Estimates, from a fitted model

# ML-estimated volume per atom [Å³ per atom]; ML-estimated incompressibility [GPa]; ML-estimated thermal conductivity [W/m·K]; ML-estimated linear thermal expansion coefficient [10⁻⁶/K]; ML-estimated Debye characteristic temperature [K]
C7H3N2S6Rb 16.75 11 1.9 28.4 210
C2LaSi2 14.35 130 26 8.3 570
PdIn3Sb4 26.4 59 15 14.4 200
Re14FeK16B2O4 26.4 39 2.6 23.0 180
H10SeNO9 9.53 17 1.0 33.5 290
Fe4Yb9H20 10.65 65 3.2 17.4 350
B10H11N2 9.58 16 4.5 29.1 380
Sb25S21 25.7 30 1.2 18.2 210
Cd9B2C4Br8 (Cmcm) 23.4 30 1.1 21.4 160
Er1.2Tb0.8BaSe4 28.1 55 1.1 12.1 220
Nd3H2CuN3O2 12.82 110 2.8 10.7 360
Na2TeI6 39.4 14 0.49 36.7 120
ScEu2S4F 20.2 75 1.8 13.6 290
Zr2NdSi2 20.8 100 19 9.4 370
TlCsCl4 (I4_1/a) 34.0 10 0.62 35.1 110
Rb2AsH5S6 21.3 11 0.76 30.1 180
RuBrO3 16.26 25 4.0 21.2 220
TlAl 23.2 45 52 26.5 130
ZnH2C2IN3 16.05 14 1.7 23.8 200
W0.95Si0.05Se2 20.4 50 20 8.2 230
CPO2ClGa2 18.11 34 3.4 12.9 290
Eu2Ce2In5Pt2 25.6 63 5.7 14.3 170
SmAl3Pb0.5Ba1.5O8 14.76 100 1.7 7.7 400
BaH11Mg3Ni2Ta 10.33 55 3.5 16.2 410